Machine-learning estimates, not calculations

Calculations on a film of YCu5 (10-10) on LiI (100) with estimated r2SCAN+rVV10 (remark: this method failed a lab check: work of separation) yield a work of separation of 0.59 J/m2. With estimated r2SCAN+rVV10, we obtain for a film of Nb3S4 (10-10) on TiRu (110) a work of separation of 2.39 J/m2.